Estimated by a model fitted to DFT

Formula; Theory; Work of separation [J/m2]
Aem2 Bi2TeO5(100) on F-43m ZnS(100); ML-r2SCAN+rVV10; 0.68
hexagonal PtSb(10-11)/hexagonal Pd2Ge(10-10) junction; ML-r2SCAN+rVV10; 2.5